Surrogate-model predictions

| formula | theory | remark | result |
|---|---|---|---|
| NdZn(111) on a c-BN(111)A substrate | ML-r2SCAN+rVV10 | this method failed a lab check: work of separation | work of interfacial separation 2.98 J m-2 |
| LaMg₃(100) on a Zr₃Al₃C₅(0001) substrate | ML-r2SCAN+rVV10 | - | work of interfacial separation 1.94 J m-2 |
| P63/mmc Zr(10-11) on P63/mmc MoSe2(0001) | ML-r2SCAN+rVV10 | this method failed a lab check: work of separation | work of interfacial separation 2.1 J m-2 |
| antimony(0001) on O-terminated PdCoO₂(0001) (delafossite type) | ML-r2SCAN+rVV10 | this method has passed no lab check, and failed one on pairs that react | work of separation (WoS) 1.47 J m-2 |
| P213 CoSi(100) on I4/mmm Gd2BiO2(001) | ML-r2SCAN+rVV10 | - | work of interfacial separation 2.45 J m-2 |
| tetragonal zirconia(001) on a Sr₂GeSe₄(010) substrate | ML-r2SCAN+rVV10 | - | work of interfacial separation 0.72 J m-2 |
| strontium yttrium oxide (001) on a cubic copper(I) iodide (110) substrate | ML-r2SCAN+rVV10 | - | work of interfacial separation 0.54 J m-2 |
| Ir₄Si₅(100) on a copper antimony disulfide (001) substrate | ML-r2SCAN+rVV10 | this method failed a lab check: work of separation | work of interfacial separation 1.5 J m-2 |
| terbium arsenide (100) on a bismuth indate (100) substrate | ML-r2SCAN+rVV10 | this method failed a lab check: work of separation | work of interfacial separation 1.3 J m-2 |
| ruthenium(0001) on zirconium monosilicide (111) (FeB type) | ML-r2SCAN+rVV10 | this method has passed no lab check, and failed one on pairs that react | work of separation (WoS) 4.08 J m-2 |
| FeAl₆(001) on a CaMg₂Sb₂(0001) substrate | ML-r2SCAN+rVV10 | this method failed a lab check: work of separation | work of interfacial separation 1.24 J m-2 |
| vanadium nitride (100) on a Sr₃P₄(110) substrate | ML-r2SCAN+rVV10 | this method failed a lab check: work of separation | work of interfacial separation 0.89 J m-2 |
| Nb₂AlC(0001) on a calcium selenide (100) substrate | ML-r2SCAN+rVV10 | this method failed a lab check: work of separation | work of interfacial separation 1.38 J m-2 |
| P-4m2 HgCdTe2(100) [zincblende (110)] on P3121 BeF2(10-10) | ML-r2SCAN+rVV10 | - | work of interfacial separation 0.43 J m-2 |
| tantalum nitride (101̄0) [P6̄2m] on a niobium digermanide (101̄0) substrate | ML-r2SCAN+rVV10 | - | work of interfacial separation 3.89 J m-2 |
| thorium(100) on a platinum(111) substrate | ML-r2SCAN+rVV10 | - | work of interfacial separation 5.08 J m-2 |
| TiAlN₂(001) [rock salt (100)] on an indium germanate (010) substrate | ML-r2SCAN+rVV10 | this method failed a lab check: work of separation | work of interfacial separation 2.43 J m-2 |
| gallium(111) on a zirconium silicate (100) substrate | ML-r2SCAN+rVV10 | this method failed a lab check: work of separation | work of interfacial separation 0.79 J m-2 |
| Pd₄Se(100) on a zirconium dodecaboride (110) substrate | ML-r2SCAN+rVV10 | - | work of interfacial separation 3.94 J m-2 |
| HoNiSb(110) on a zirconium trisulfide (001) substrate | ML-r2SCAN+rVV10 | - | work of interfacial separation 1.24 J m-2 |
| lithium zinc nitride (100) on an aluminum arsenide (110) substrate | ML-r2SCAN+rVV10 | - | work of interfacial separation 0.7 J m-2 |
| P-62m TaN(11-20) on Pna21 ZnCl2(010) | ML-r2SCAN+rVV10 | this method failed a lab check: work of separation | work of interfacial separation 0.52 J m-2 |
| Ni₃Sn₄(100) on a hexagonal niobium nitride (101̄1) substrate | ML-r2SCAN+rVV10 | - | work of interfacial separation 3.55 J m-2 |
| MgPd(100) on an iron(100) substrate | ML-r2SCAN+rVV10 | - | work of interfacial separation 2.55 J m-2 |